Estimated by a model fitted to DFT

According to ML-predicted r²SCAN+rVV10, the tetragonal Hf₅Te₄(100)/cubic SiC₂N₄(110) interface (remark: this method failed a lab check: work of separation) has a work per unit area to separate the interface into two free surfaces of 0.81 J m-2.
At the ML-predicted r²SCAN+rVV10 level, the tetragonal VNi₃(001)/cubic SnTe(100) interface (remark: this method failed a lab check: work of separation) shows a work per unit area to separate the interface into two free surfaces of 2.39 J m-2.